* Ca₂PdO₄ (Pbam, #55), calcium-site gadolinium: ML-HSE (remark: further charges may be stable; 4f levels left out) transition level above valence band (0/-1) 2.23 eV
* CsNbTl₂PbS₆ (C2/c, #15), vacancy on the sulfur sublattice: ML-r2SCAN with HSE06 band edges (remark: further charges may be stable) transition level above valence band (0/-1) 1.98 eV
* MgSnP₂ (Pca2₁, #29), tin-site aluminum: ML-HSE (remark: further charges may be stable) transition level above valence band (0/-1) 0.14 eV
* Ga₄AsP₃ (P-43m, #215), gallium-site ruthenium: ML-r2SCAN with HSE06 band edges (remark: further charges may be stable) transition level above valence band (0/-1) 1.21 eV
* Ag₂AlGaS₄ (I-4, #82), vacancy on the sulfur sublattice: ML-r2SCAN with HSE06 band edges (remark: further charges may be stable) transition level above valence band (0/-1) 2.28 eV
* BN (P63/mmc), Si on N's site: ML-r2SCAN+rVV10 with HSE06 band edges (remark: further charges may be stable) transition level above valence band (0/-1) 2.92 eV
* Ba₄Ga₂O₇ (P2₁/c, #14), barium-site potassium: ML-HSE (remark: further charges may be stable) transition level above valence band (0/-1) 0.67 eV
* Li₃TlF₆ (P31c, #159), fluorine self-interstitial: ML-HSE (remark: further charges may be stable) transition level above valence band (0/-1) 2.25 eV
* InGaAs₂ (P-4m2, #115), gallium-site manganese: ML-HSE (remark: further charges may be stable) transition level above valence band (0/-1) 0.09 eV
* Sc₂Se₃ (C2/m, #12), scandium-site boron: ML-r2SCAN with HSE06 band edges (remark: further charges may be stable) transition level above valence band (0/-1) 1.46 eV
* BaZn2(PO4)2 (P21/c), Li on Zn's site: ML-r2SCAN with HSE06 band edges (remark: further charges may be stable) transition level above valence band (0/-1) 1.87 eV
* LiCuO (Fm-3m, #225), vacancy on the lithium sublattice: ML-r2SCAN with HSE06 band edges (remark: further charges may be stable) transition level above valence band (0/-1) 0.29 eV
* Cs₂GeF₆ (P-3m1, #164), vacancy on the cesium sublattice: ML-r2SCAN with HSE06 band edges (remark: further charges may be stable) transition level above valence band (0/-1) 2.58 eV
* Al₂(CLi₂)₃ (R-3c, #167), lithium self-interstitial: ML-HSE (remark: further charges may be stable) transition level above valence band (0/-1) 1.86 eV
* Pb₂PoTe (R-3m, #166), tellurium self-interstitial: ML-r2SCAN+rVV10 with HSE06 band edges (remark: further charges may be stable) transition level above valence band (0/-1) 0.63 eV
* Mg2Ga2Se5 (P-3m1), Mg on Ga's site: ML-r2SCAN+rVV10 with HSE06 band edges (remark: further charges may be stable) transition level above valence band (0/-1) 0.41 eV